Neural-network predictions for real and hypothetical materials (not calculations).

With ML-BEEF-vdW, on RPBE's structures, we obtain for the (10-14) surface of TiNbC2 (R-3m) an energy of adsorption E_ad of hydrogen at the BEEF-vdW level of 0.1 eV.

With ML-r2SCAN+rVV10, we obtain for CuScSeTe (C2/m) an estimated E_gap of 0.4 eV.

Calculations on a SiGe (68.75% Ge)/SiGe (93.75% Ge) heterostructure on a (110) Ge substrate with ML-HSE06 + spin-orbit coupling (remark: this method failed a lab check) yield a VBM of the first layer relative to the second layer of -0.2 eV.

With ML-r2SCAN, we obtain for a-SiO2/a-HfO2 (Si oxide layer) (remark: a learned potential made the glass; this method failed a lab check; the HfO2 is largely crystalline) a threshold voltage shift of -0.11 V.

Calculations on a film of hexagonal Hf5Ge3(10-10) on cubic Nb3Sn(111) with ML-r2SCAN+rVV10 (remark: this method failed a lab check) yield a work of separation (WoS) of 4.0 J/m2.

Calculations on cubic KMgF3(110) deposited on orthorhombic NaMgF3(010) with ML-r2SCAN+rVV10 with HSE06 band edges yield a VBM of the film relative to the substrate of -0.2 eV.

Calculations on In2MgN4Si (I-42m) (at 300 kelvin) with ML-r2SCAN yield a monoisotopic lattice thermal conductivity of 47 W/(m·K).

With ML-r2SCAN, we obtain for GaNdO4Sr (P4/nmm) a shear modulus of 77 GPa.